Machine-learning estimates, not calculations

{"formula": "cubic scandium(III) oxide", "case": "C–H defect pair (C_{Sc}–H_{i})", "xc": "ML-estimated HSE06 hybrid DFT", "remark": "shallow levels aren't counted", "(+3/+2) level relative to the valence band maximum [eV]": 0.1}
{"formula": "zinc-blende gallium(III) arsenide", "case": "Cd–N defect pair (Cd_{Ga}–N_{i})", "xc": "surrogate HSE06 hybrid DFT", "binding energy of the complex (> 0 is attractive) for neutral defects [eV]": 0.89}
{"formula": "zinc-blende cadmium telluride", "case": "interstitial Au diffusion, q = +1", "xc": "ML-predicted r2SCAN meta-GGA", "migration barrier [eV]": 0.53}
{"formula": "rhombohedral LaAlO3", "sg": "R-3c", "case": "Li on La's site next to N on O's site", "xc": "ML-estimated HSE06 hybrid DFT", "remark": "shallow levels aren't counted", "(+3/+2) level relative to the valence band maximum [eV]": 0.8}
{"formula": "ZrN", "sg": "Fm-3m", "case": "P migration by the vacancy mechanism, rock-salt, on Zr's site, paired with a vacancy of Zr", "xc": "surrogate r2SCAN meta-GGA", "migration barrier [eV]": 4.13}
{"formula": "BN", "sg": "F-43m", "case": "F on N's site next to Ta on B's site", "xc": "ML-HSE06 hybrid DFT", "binding energy of the complex (> 0 is attractive) for neutral defects [eV]": 3.2}
{"formula": "Al2O3", "sg": "C2/m", "case": "W migration by the vacancy mechanism, θ-phase, on Al's site, paired with a vacancy of Al, charge -2", "xc": "ML-HSE06 hybrid DFT", "migration barrier [eV]": 3.02}
{"formula": "baddeleyite (zirconium oxide)", "case": "Re–vacancy defect pair (Re_{Zr}–V_{O})", "xc": "ML-estimated HSE06 hybrid DFT", "remark": "shallow levels aren't counted", "(+3/+2) level relative to the valence band maximum [eV]": 3.16}
{"formula": "zircon-type hafnium orthosilicate", "case": "Ag–F defect pair (Ag_{Si}–F_{i})", "xc": "ML-predicted HSE06 hybrid DFT", "binding energy of the complex (> 0 is attractive) for (Ag_{Si}–F_{i})[-3] formed from Ag_{Si}[-2] + F_{i}[-1] [eV]": 0.12}
{"formula": "ZB indium(III) phosphide", "case": "As–Co defect pair (As_{In}–Co_{i})", "xc": "ML-predicted HSE06 hybrid DFT", "remark": "shallow levels aren't counted", "(+3/+2) level relative to the valence band maximum [eV]": 0.02}
{"formula": "InGaZnO4", "sg": "P2/m", "case": "Ag on Zn's site next to Sn on Zn's site, an ordered alloy", "xc": "surrogate HSE06 hybrid DFT", "binding energy of the complex (> 0 is attractive) for (Ag_{Zn}–Sn_{Zn})[+2] formed from Ag_{Zn}[0] + Sn_{Zn}[+2] [eV]": 0.16}
{"formula": "rhombohedral yttrium oxyfluoride", "case": "interstitial Cr diffusion, q = 0", "xc": "estimated r2SCAN meta-GGA", "migration barrier [eV]": 1.88}
{"formula": "rutile stannic oxide", "case": "Ge–Zn defect pair (Ge_{Sn}–Zn_{Sn})", "xc": "estimated HSE06 hybrid DFT", "remark": "shallow levels aren't counted", "(-1/-2) level relative to the valence band maximum [eV]": 1.49}
{"formula": "bixbyite In2O3", "sg": "Ia-3", "case": "Ca on In's site next to Li on In's site", "xc": "surrogate HSE06 hybrid DFT", "remark": "shallow levels aren't counted", "(0/-1) level relative to the valence band maximum [eV]": 1.21}
{"formula": "MgO", "sg": "Fm-3m", "case": "B migration by the interstitial mechanism, rock-salt, charge +1", "xc": "surrogate HSE06 hybrid DFT", "migration barrier [eV]": 2.26}
{"formula": "zinc-blende ZnS", "sg": "F-43m", "case": "Nb on Zn's site next to a vacancy of S", "xc": "ML-estimated HSE06 hybrid DFT", "binding energy of the complex (> 0 is attractive) for EF = Ev + Eg/2 [eV]": 0.48}
{"formula": "monoclinic hafnium dioxide", "case": "B–Ca defect pair (B_{Hf}–Ca_{Hf})", "xc": "ML-predicted HSE06 hybrid DFT", "binding energy of the complex (> 0 is attractive) for n-type limit, EF = Ec [eV]": -0.47}
{"formula": "wurtzite GaN", "sg": "P63mc", "case": "Hf on Ga's site next to Li on Ga's site", "xc": "estimated HSE06 hybrid DFT", "binding energy of the complex (> 0 is attractive) for (Hf_{Ga}–Li_{Ga})[0] formed from Hf_{Ga}[+1] + Li_{Ga}[-1] [eV]": 0.75}
{"formula": "wurtzite AlN", "sg": "P63mc", "case": "Mn on Al's site next to Ti on Al's site", "xc": "ML-predicted HSE06 hybrid DFT", "remark": "shallow levels aren't counted", "(0/-1) level relative to the valence band maximum [eV]": 4.03}
{"formula": "diamond cubic Si", "sg": "Fd-3m", "case": "O on Si's site next to interstitial Fe", "xc": "surrogate HSE06 hybrid DFT", "binding energy of the complex (> 0 is attractive) for neutral defects [eV]": 1.6}
{"formula": "beta-Ga2O3", "sg": "C2/m", "case": "N on O's site next to interstitial O", "xc": "ML-estimated HSE06 hybrid DFT", "remark": "shallow levels aren't counted", "(+2/+1) level's depth below the conduction band minimum [eV]": 2.35}
{"formula": "bromellite (beryllia)", "case": "La–Y defect pair (La_{Be}–Y_{Be})", "xc": "surrogate HSE06 hybrid DFT", "binding energy of the complex (> 0 is attractive) for neutral defects [eV]": 2.28}
{"formula": "2H-tungsten disulphide", "sg": "P6_3/mmc", "case": "C–Te defect pair (C_{S}–Te_{S})", "xc": "surrogate HSE06 hybrid DFT", "remark": "shallow levels aren't counted", "(0/-1) level's depth below the conduction band minimum [eV]": 0.85}
{"formula": "2H-MoS2", "sg": "P63/mmc", "case": "Na on Mo's site next to interstitial H", "xc": "estimated HSE06 hybrid DFT", "binding energy of the complex (> 0 is attractive) for neutral defects [eV]": 2.26}